Throughout this document, values are a machine-learned model's estimates of what the named functional would produce, not calculations or measurements. Some random noise has been added.

Applied to a single Mo interstitial at the Si(001) face beneath a layer of ZrNi3 (remark: an idealized interface), ML-predicted r2SCAN gives the segregation energy (minimum dopant energy over interface sites minus its energy within the semiconductor) as -2.2 eV.
Within ML-predicted r2SCAN, the bulk-to-interface transfer energy (dopant energy at the best interface site minus that in the semiconductor) for Sb on the Si sublattice at the plane of contact between WGe2 and Si(111) (remark: an idealized interface) comes to -0.9 eV.
The ML-predicted r2SCAN dopant segregation energy (best interface site relative to the semiconductor interior, negative if the interface is preferred) for In occupying one Ge site at the boundary between Ge(001) and a film of LaPb3 (relaxed from COD 1538830) (remark: an idealized interface) is -1.0 eV.
For a system consisting of Mn at an interstitial site at the plane of contact between Y and Si(110) (remark: an idealized interface), the ML-predicted r2SCAN solute segregation energy (energy with the dopant at its preferred interface site less that with it in the semiconductor) is about -2.6 eV.
Density functional theory with ML-predicted r2SCAN puts the segregation energy (minimum dopant energy over interface sites minus its energy within the semiconductor) for VIr (relaxed from COD 2310206) on Si(001) with B substituting for Si at the interface (remark: an idealized interface) at -1.1 eV.
Density functional theory with ML-predicted r2SCAN puts the segregation energy per dopant atom for one Co atom in an interstitial position sitting between the RhGe (MnP type) film and the Ge(001) surface (remark: an idealized interface) at -2.6 eV.
The entry for a single F interstitial in the interfacial region of Nb3Ge/Si(111) (remark: an idealized interface) records the ML-predicted r2SCAN minimum segregation energy (interface minus semiconductor interior, at the most favourable site) as about -2.2 eV.
Within the ML-predicted r2SCAN approximation, the solute segregation energy (energy with the dopant at its preferred interface site less that with it in the semiconductor) for Se substituting for Si at the interface of amorphous ZrO1.71N0.19 on SiGe3(001) (remark: an idealized interface; a learned potential made the glass) takes the value about -2.25 eV.
Question: For V3Sn on Si(110) with B on the Si sublattice at the interface (remark: an idealized interface), what is the solute segregation energy (energy with the dopant at its preferred interface site less that with it in the semiconductor) in ML-predicted r2SCAN? Answer: about -1.3 eV.
The ML-predicted r2SCAN functional places the interfacial segregation energy for interstitial W where Os meets SiGe(001) (remark: an idealized interface) at about -2.97 eV.
Estimated segregation energy (dopant energy at the best interface site minus that inside the semiconductor) for Na at an interstitial site at an interface site in the In (body-centred tetragonal)/Si(111) stack (remark: an idealized interface) (ML-predicted r2SCAN): -1.7 eV.
If you need the solute segregation energy (energy with the dopant at its preferred interface site less that with it in the semiconductor) for a single H interstitial at the junction of RuO2 and Si(001) (remark: an idealized interface), ML-predicted r2SCAN gives -1.0 eV.
